Machine-learning estimates, not calculations

formula & case & method & remark & result \\
\hline
zircon-type hafnium silicate & Ar hopping between interstitial positions, q=0 & estimated r2SCAN & - & migration barrier 0.18 eV \\
zinc blende ZnSe & Ga hopping between interstitial positions, q=+1 & surrogate HSE06 & - & migration barrier 0.89 eV \\
wurtzite aluminum nitride & Co–O defect pair (Co$_\text{i}$–O$_\text{N}$) & surrogate HSE06 & shallow levels aren't counted & (+/0) level's depth below the conduction band minimum 1.53 eV \\
4H-silicon carbide & Ge–Be defect pair (Ge$_\text{C}$–Be$_\text{Si}$) & ML-HSE06 & - & E$_{b}$ (> 0 is attractive) for Fermi energy at the conduction band edge 0.55 eV \\